Surrogate-model predictions

{"formula": "Si", "sg": "Fd-3m", "case": "vanadium migration by the vacancy mechanism, diamond-cubic, on Si's site, paired with a vacancy of Si, charge +2", "xc": "ML-estimated r2SCAN", "migration barrier [eV]": 1.88}
{"formula": "rhombohedral YOF", "case": "Br hopping between interstitial positions, singly positive", "xc": "ML-predicted r2SCAN", "migration barrier [eV]": 1.23}
{"formula": "GaP", "case": "diffusion of Ga-site Cd via Ga vacancies, net charge -4", "xc": "ML-predicted r2SCAN", "migration barrier [eV]": 2.13}
{"formula": "LiTaO3", "sg": "R3c", "case": "Ru migration by the interstitial mechanism, rhombohedral, charge +1", "xc": "ML-predicted r2SCAN", "migration barrier [eV]": 1.83}
{"formula": "ZrSiO4", "sg": "I41/amd", "case": "Pd migration by the interstitial mechanism, zircon-type, charge 0", "xc": "ML-predicted r2SCAN", "migration barrier [eV]": 0.14}
{"formula": "garnet Y3Al5O12", "case": "Sb hopping between interstitial positions, singly negative", "xc": "ML-predicted r2SCAN", "migration barrier [eV]": 0.7}
{"formula": "GeO2", "sg": "P42/mnm", "case": "Mn migration by the vacancy mechanism, rutile, on Ge's site, paired with a vacancy of Ge, charge -3", "xc": "ML-estimated r2SCAN", "migration barrier [eV]": 2.98}
{"formula": "Ge", "sg": "Fd-3m", "case": "Mo migration by the vacancy mechanism, diamond-cubic, on Ge's site, paired with a vacancy of Ge, charge +2", "xc": "ML-HSE06", "migration barrier [eV]": 1.62}
{"formula": "ZnTe", "case": "diffusion of Te-site C via Te vacancies, doubly positive", "xc": "estimated r2SCAN", "migration barrier [eV]": 1.63}
{"formula": "CdTe", "sg": "F-43m", "case": "Pt migration by the interstitial mechanism, zinc-blende, charge +2", "xc": "ML-estimated r2SCAN", "migration barrier [eV]": 0.78}
{"formula": "4H-SiC", "case": "Lu hopping between interstitial positions, triply positive", "xc": "ML-r2SCAN", "migration barrier [eV]": 2.34}
{"formula": "diamond-cubic C", "case": "diffusion of C-site W via C vacancies, net charge 0", "xc": "surrogate HSE06", "migration barrier [eV]": 8.89}
{"formula": "TiSi2", "sg": "Fddd", "case": "Ta migration by the vacancy mechanism, C54, on Si's site, paired with a vacancy of Si", "xc": "estimated r2SCAN", "migration barrier [eV]": 1.77}
{"formula": "monoclinic HfO2", "case": "Fe hopping between interstitial positions, triply positive", "xc": "ML-predicted HSE06", "migration barrier [eV]": 3.37}
{"formula": "BAs", "sg": "F-43m", "case": "C migration by the vacancy mechanism, zinc-blende, on B's site, paired with a vacancy of B, charge +2", "xc": "ML-HSE06", "migration barrier [eV]": 3.84}
{"formula": "Mo", "case": "diffusion of Mo-site B via Mo vacancies", "xc": "estimated r2SCAN", "migration barrier [eV]": 1.36}
{"formula": "TiN", "sg": "Fm-3m", "case": "Na migration by the vacancy mechanism, rock-salt, on Ti's site, paired with a vacancy of Ti", "xc": "surrogate r2SCAN", "migration barrier [eV]": 3.53}
{"formula": "SnO2", "sg": "P42/mnm", "case": "Y migration by the vacancy mechanism, rutile, on Sn's site, paired with a vacancy of Sn, charge -5", "xc": "ML-predicted r2SCAN", "migration barrier [eV]": 2.72}
{"formula": "AlAs", "case": "diffusion of Al-site Nb via Al vacancies, singly negative", "xc": "ML-r2SCAN", "migration barrier [eV]": 1.98}
{"formula": "tetragonal SnO", "case": "La hopping between interstitial positions, triply positive", "xc": "ML-HSE06", "migration barrier [eV]": 1.15}
{"formula": "monoclinic ZrO2", "case": "Cr hopping between interstitial positions, net charge +6", "xc": "ML-predicted r2SCAN", "migration barrier [eV]": 2.05}
{"formula": "rhombohedral LaAlO3", "case": "Cr hopping between interstitial positions, net charge 0", "xc": "ML-predicted HSE06", "migration barrier [eV]": 1.57}
{"formula": "rutile TiO2", "case": "diffusion of Ti-site Y via Ti vacancies, net charge -5", "xc": "estimated HSE06", "migration barrier [eV]": 1.97}
{"formula": "Rh", "case": "diffusion of Rh-site Pd via Rh vacancies", "xc": "ML-r2SCAN", "migration barrier [eV]": 1.85}